Estimates, from a fitted model

ML-estimated thermal conductivity [W/(m K)]
ZnSiPAs | 11.7
ScSnO3 | 5.9
Ho3In5O12 | 6.6
Fe0.33As1.67Te0.15 | 3.32
KHSe | 2.05
Hf2O [P-3m1] | 23.1
BaAs | 1.42
YbMn2Bi2 | 2.92